| Formula | Space group | Case | Functional | Remark | Result |
|---|---|---|---|---|---|
| Ti2AlN (0001) [P63/mmc] deposited on Ga (111) [Cmce] | - | - | ML-r2SCAN+rVV10 | this method failed a lab check | ideal work of separation 3.6 J/m² |
| Mg6LuCsTe2S6 | No. 166 | temperature: 300 | ML-r2SCAN | - | r2SCAN-BTE orientationally averaged lattice thermal conductivity at 300 K in the isotopically pure limit 5 W/(m·K) |
| film of amorphous B0.6Si0.4O1.7 on MoS2 monolayer | - | - | ML-r2SCAN with hybrid band edges | a learned potential made the glass; this method failed a lab check | electron tunneling barrier 3.6 eV |
| IrRhTa2As2 | No. 6 | V_Ir | ML-HSE06 | further charges may be stable | ε(0/−1) − Ev 1.3 eV |
| Ni5Mo | No. 189 | - | ML-r2SCAN | - | E_f 0.0 eV/atom |
| amorphous 92ZrO2·8WO3 | - | - | ML-r2SCAN+rVV10 | a learned potential made the glass | formation energy E_f -3.5 eV/atom |
| YPt2 on Si(001), with segregated Zn | - | - | ML-r2SCAN | - | specific interface energy γi 0.1 J/m² |
| V3W on amorphous ZrO2 with 2 O/nm² between them | - | - | ML-r2SCAN | a learned potential made the glass | unrelaxed work of adhesion 3.8 J/m² |
| HfAgTlTe3 | No. 63 | - | ML-r2SCAN+rVV10 | - | bulk modulus 36 GPa |
| PbSe (100) [Fm-3m] deposited on CrSb (10-11) [P63/mmc] | - | - | ML-r2SCAN+rVV10 | this method failed a lab check | ideal work of separation 1.4 J/m² |
| Fm-3m Cu(100) on F-43m CdS(110) | - | - | ML-r2SCAN+rVV10 with HSE06 band edges | this method failed a lab check | electron injection barrier 0.1 eV |
| Rh2YHf | No. 225 | - | ML-r2SCAN | - | predicted E_gap 0.0 eV |